# Neural-network predictions for known or invented materials

| Compound | Symmetry | System | Theory | Remark | Result |
|---|---|---|---|---|---|
| AgRh2SV4 | P-6m2 | - | ML-DFT-r2SCAN | - | predicted band gap 0.00 eV |
| amorphous Y64Mo21In11Ga4 oxide | - | - | ML-r2SCAN+rVV10 | a learned potential made the glass | density 5.60 g/cm³ |
| B3BiCa4O10 | Cm | neutral V_Ca, Ca-rich | ML-DFT-r2SCAN | - | formation energy 8.84 eV |
| Sc2SiTe4 | C2/m | - | ML-r2SCAN+rVV10 | - | mean lattice thermal conductivity with one isotope of each element at 300 K by the Boltzmann equation in r2SCAN 1.27 W/(m K) |
| GaTaO4 | C2/m | - | ML-DFT-HSE06 | - | static dielectric constant 13.9 |
| Sc3InN(110)/B6As(10-11) interface | - | - | ML-r2SCAN+rVV10 with HSE06 band edges | this method failed a lab check | electron barrier 1.39 eV |
| Sc4InSiN2 | P-6m2 | (11-24) surface | ML-DFT-r2SCAN | - | surface energy 1.44 J/m² |
| Ga2LiZn (023) | Cmcm | - | ML-DFT-r2SCAN | - | work function 3.85 eV |
| GeMoSe5 | P-1 | - | ML-DFT-r2SCAN | - | electronic permittivity by r2SCAN 8.6 |
| MoN2Ti | Cmc21 | - | ML-DFT-r2SCAN | - | bulk modulus 331 GPa |
| AlNb2Pt3Ta3 | P42/m | - | ML-revTPSS | - | formation energy -0.59 eV per atom |
| In0.1875Al0.5625Ga0.25As/GaP0.1875As0.8125 heterojunction, coherently strained to (001)-oriented GaAs | - | - | ML-HSE06+SOC | this method failed a lab check | electron barrier from the first layer into the second -0.18 eV |
| NdMg2(100)/MgO(100) interface, coincidence cell 2 | - | - | ML-r2SCAN+rVV10 with HSE06 band edges | this method failed a lab check; 4f levels left out | electron barrier 2.30 eV |
| GeIn3Ni4Y2 | P-4m2 | - | ML-DFT-r2SCAN | - | plasma frequency 4.34 eV |
| a-S-Se-Ga-Si (16 at.% Se, 10 at.% Ga and 9 at.% Si, balance S) | - | - | an ML model of a learned potential | - | density 2.50 g/cm³ |
| Pd2B/ZnSe(001) | - | - | ML-r2SCAN with HSE06 band edges | this method failed a lab check | electron barrier 1.12 eV |
| bilayer RhTeCl | - | - | ML-r2SCAN+rVV10 | this method failed a lab check | work of separation 0.291 J/m² |
| GdK3O8P2 | C2 | - | ML-DFT-r2SCAN | - | mean electron effective mass 22.4 electron masses |
| La3Sn7 on ZnS(110) | - | - | ML-DFT-r2SCAN | - | interface energy -0.41 J/m² |
| Ag2PaRb2Te4 | C2/m | - | ML-r2SCAN+rVV10 | - | mean electron effective mass 6.0 electron masses |
| Nb5Sb4/GaN(000-1) | - | - | ML-r2SCAN with HSE06 band edges | this method failed a lab check | electron barrier 0.74 eV |
| CdLi2O4Si | I-42m | - | ML-DFT-r2SCAN | - | mean electron effective mass 0.45 electron masses |
| Cd2HgSr | Cmcm | - | ML-DFT-r2SCAN | - | plasma frequency 4.51 eV |
| ordered Nb2Te1.75Se0.25S | P21/m | - | ML-DFT-r2SCAN | - | resistivity at 300 K 257 μΩ cm |
| Sr2MnSnSe4 | P2/m | - | ML-r2SCAN+rVV10 | - | predicted band gap 1.32 eV |
| germanium | Cmce | Sb_Ge, in the growth that favours it most | ML-r2SCAN+rVV10 with HSE06 band edges | further charges may be stable | formation energy with Fermi level in mid gap 0.67 eV |
| GaP/InAs on GaAs0.8125P0.1875(110) | - | - | ML-HSE06+SOC | this method failed a lab check | hole barrier from the first layer into the second -0.85 eV |
| Fe8PtTi3 (10-12) | P3m1 | - | ML-DFT-r2SCAN | - | work function 4.02 eV |
| Ba2AlBiTe5 | P42/mnm | - | ML-r2SCAN+rVV10 | - | hole mass 0.81 m_e |
| amorphous Zr55Hf22Si13La10 oxynitride with 32% N | - | - | ML-DFT-r2SCAN | a learned potential made the glass | static dielectric constant 23.5 |
| amorphous Si27Sb8S65 | - | - | an ML model of a learned potential | - | density 2.01 g/cm³ |
| CuBe3 | P-4m2 | (201) surface | ML-RPBE | - | adsorption energy of H by RPBE -0.60 eV |